* Al(111)/YPO$_4$(100) interface: ML-r2SCAN+rVV10 (remark: this method failed a lab check) W$_{sep}$ 0.61 J/m^2
* Zn(0001)/MoSi$_2$(001) interface: ML-r2SCAN+rVV10 (remark: this method failed a lab check) W$_{sep}$ 1.78 J/m^2
* Au(111)/NaF(110) interface: ML-r2SCAN+rVV10 (remark: this method failed a lab check) W$_{sep}$ 0.51 J/m^2
* Ni(001)/NbC(001) interface: ML-r2SCAN+rVV10 (remark: this method failed a lab check) W$_{sep}$ 3.45 J/m^2
* W(110)/Mo-terminated Mo$_2$B(001) interface: ML-r2SCAN+rVV10 (remark: this method failed a lab check) W$_{sep}$ 6.00 J/m^2
* La(001)/Si-terminated V$_3$Si(111) interface: ML-r2SCAN+rVV10 (remark: this method failed a lab check) W$_{sep}$ 2.68 J/m^2
* Rh(111) on LiAlO2(100) (γ-LiAlO2 structure): ML-r2SCAN+rVV10 (remark: this method failed a lab check) W$_{sep}$ 0.72 J/m^2
* Ru(0001) on Mo2C(101) (ζ-Fe2N structure): ML-r2SCAN+rVV10 (remark: this method failed a lab check) W$_{sep}$ 4.55 J/m^2
* Pt(111)/N-terminated Ta$_2$N(11−21) interface: ML-r2SCAN+rVV10 (remark: this method failed a lab check) W$_{sep}$ 3.21 J/m^2
* Os(0001)/BaWO$_4$(101) interface: ML-r2SCAN+rVV10 (remark: this method failed a lab check) W$_{sep}$ 0.58 J/m^2
* Sn(100)/O-terminated PtCoO$_2$(0001) interface: ML-r2SCAN+rVV10 (remark: this method failed a lab check) W$_{sep}$ 2.40 J/m^2
* Pb(001)/Sn-terminated CaSnO$_3$(010) interface: ML-r2SCAN+rVV10 (remark: this method failed a lab check) W$_{sep}$ 0.81 J/m^2
* Mg(0001)/YF$_3$(111) interface: ML-r2SCAN+rVV10 (remark: this method failed a lab check) W$_{sep}$ 0.53 J/m^2
* Ir(001)/MgSiN$_2$(010) interface: ML-r2SCAN+rVV10 (remark: this method failed a lab check) W$_{sep}$ 2.71 J/m^2
* Cu$_3$Au(111)/BeO(10−10) interface: ML-r2SCAN+rVV10 (remark: this method failed a lab check) W$_{sep}$ 0.65 J/m^2
* K(110)/4H-type SiC(11−20) interface: ML-r2SCAN+rVV10 (remark: this method failed a lab check) W$_{sep}$ 0.98 J/m^2
* Sr(111)/Bi$_2$O$_3$(010) interface: ML-r2SCAN+rVV10 (remark: this method failed a lab check) W$_{sep}$ 2.06 J/m^2
* Zn(0001)/WB(112) interface: ML-r2SCAN+rVV10 (remark: this method failed a lab check) W$_{sep}$ 2.05 J/m^2
* Cu(001) on Si-ended Ti3SiC2(0001) (312 MAX structure): ML-r2SCAN+rVV10 (remark: this method failed a lab check) W$_{sep}$ 3.53 J/m^2
* Ga(010)/Al$_2$SiO$_5$(101) interface: ML-r2SCAN+rVV10 (remark: this method failed a lab check) W$_{sep}$ 0.65 J/m^2
* Pb(111)/Pd$_2$Si(11−21) interface: ML-r2SCAN+rVV10 (remark: this method failed a lab check) W$_{sep}$ 1.60 J/m^2
* Ir(111)/ReB$_2$(10−10) interface: ML-r2SCAN+rVV10 (remark: this method failed a lab check) W$_{sep}$ 5.18 J/m^2
* Pb(001)/YOF(0001) interface: ML-r2SCAN+rVV10 (remark: this method failed a lab check) W$_{sep}$ 0.28 J/m^2
* Ni(111)/ReB$_2$(10−10) interface: ML-r2SCAN+rVV10 (remark: this method failed a lab check) W$_{sep}$ 4.88 J/m^2